compound	theory	remark	work of separation [J/m2]
I-42d CdGeAs2(100) on I-42d CuInS2(110)	ML-r2SCAN+rVV10	this method failed a lab check	0.75
orthorhombic Ru2Si(001)/tetragonal SnO2(110) interface	ML-r2SCAN+rVV10	this method failed a lab check	1.91
Cmc21 Cs2S3(010) on Pm-3m HoMg(110)	ML-r2SCAN+rVV10	this method failed a lab check	1.50
body-centered cubic Nb(110)/FeGe(20-21) [P6/mmm] interface	ML-r2SCAN+rVV10	this method failed a lab check	3.93
tetragonal Sn(110)/rhombohedral LiPb(11-20) interface, coincidence cell 3	ML-r2SCAN+rVV10	this method failed a lab check	1.01
P63/mmc SrCuAs(10-10) on Fm-3m ZrN(100)	ML-r2SCAN+rVV10	this method failed a lab check	1.16
hexagonal BN(0001)/hexagonal BeO(10-10) interface, coincidence cell 3	ML-r2SCAN+rVV10	this method failed a lab check	0.37
C2/m SrBi2O4(100) on P2/c GdTaO4(010)	ML-r2SCAN+rVV10	this method failed a lab check	0.47